Approximate values from a learned model for known or invented materials.

| compound | space group | theory | cohesive energy of the solid [eV atom⁻¹] |
|---|---|---|---|
| BaCuSnSb | Pnn2 | ML-r2SCAN+rVV10 | 3.72 |
| cubic BaAlGa | P2<sub>1</sub>3 | ML-r²SCAN | 3.23 |